Approximate values from a learned model for possibly hypothetical materials

When Be$_{13}$Si$_2$ (space group I4/mcm, No. 140) is calculated with ML-r2SCAN meta-GGA, the bare plasma frequency ω$_{pl}$ is 5.99 eV.
When a neutral vacant gold site ($\mathrm{Va_{Au}}$) in Ca$_6$Au$_5$As (space group Immm, No. 71) (Au-rich) is calculated with ML-r2SCAN meta-GGA, the formation enthalpy is 1.14 eV.
We ran ML-r2SCAN meta-GGA on the (0001) facet of GaTi$_3$N$_2$ (space group P6$_3$/mmc, No. 194) and found that its surface formation energy is 2.31 J/m^2.
We ran ML-r2SCAN meta-GGA on a neutral vacant nitrogen site ($\mathrm{Va_{N}}$) in Eu$_3$AlN (space group Pm$\bar{3}$m, No. 221) (N-rich) and found that its formation enthalpy is 2.53 eV.
When the (11$\bar{2}$2) facet of Ta$_2$Co$_3$Ge (space group P6$_3$/mmc, No. 194) is calculated with an ML model of the study of adsorption in HSE06 (starting from r²SCAN's structures), the CO adsorption energy (HSE06) is -2.45 eV.
We ran ML-r²SCAN+rVV10 on Ba$_2$BiScO$_6$ (space group Fm$\bar{3}$m, No. 225) and found that its predicted E$_g$ is 2.48 eV.
When niobium substituting for hafnium ($\mathrm{Nb_{Hf}}$) in Hf$_3$SnO$_8$ (space group P2, No. 3) is calculated with ML-r²SCAN with HSE06 band edges (remark: further charges may be stable), the (0/+) thermodynamic transition level above the valence band edge is 4.04 eV.
We ran ML-HSE06 with spin–orbit coupling on the In$_{0.125}$Al$_{0.3125}$Ga$_{0.5625}$Sb/In$_{0.125}$Al$_{0.875}$As$_{0.0625}$P$_{0.9375}$ interface, strained to InP (110) (remark: this method failed a lab check) and found that its electron barrier from In$_{0.125}$Al$_{0.3125}$Ga$_{0.5625}$Sb into In$_{0.125}$Al$_{0.875}$As$_{0.0625}$P$_{0.9375}$ is -0.24 eV.
We ran ML-HSE06 hybrid DFT on carbon substituting for phosphorus ($\mathrm{C_{P}}$) in Cd$_2$GeP$_4$ (space group Pnma, No. 62) (remark: further charges may be stable) and found that its (-/0) thermodynamic transition level above the valence band edge is 0.04 eV.
We ran ML-r²SCAN+rVV10 with HSE06 band edges on nickel substituting for tungsten ($\mathrm{Ni_{W}}$) in W$_2$ThSe$_6$ (space group P$\bar{6}$m2, No. 187) (remark: further charges may be stable) and found that its (0/+) thermodynamic transition level above the valence band edge is 0.28 eV.
When Pnma Ru2Si(100) on Pm-3m ScF3(110) is calculated with ML-r²SCAN+rVV10 with HSE06 band edges (remark: this method failed a lab check), the φ$_{Bn}$ is 2.51 eV.
We ran ML-r²SCAN with HSE06 band edges on Ni2In on SiGe(110) (remark: this method failed a lab check) and found that its φ$_{Bn}$ is 0.70 eV.